Properties predicted by machine learning for materials that may not exist (not simulated directly).

ML-HSE06 + spin-orbit coupling run on junction between silicon and SiGe (25% Ge) grown on Ge(110) (remark: this method failed a lab check) finished: valence band offset Ev(Si) − Ev(Si0.75Ge0.25) = -0.1 eV
ML-DFT-HSE06 run on CoAg3BiIrF11 (space group Amm2) finished: estimated bandgap energy = 2.1 eV
ML-r2SCAN+rVV10 run on Sr3GeO(010) (Pnma) covered by CuAu(001) (P4/mmm) (remark: this method failed a lab check) finished: W_sep = 1.6 J m-2
ML-r2SCAN with HSE06 band edges run on triclinic Ba6Al2Ga4O15 (space group No. 2), barium-on-aluminum antisite defect, growth conditions most conducive to defect formation (remark: further charges may be stable) finished: defect formation energy with EF halfway between the VBM and CBM = 2.5 eV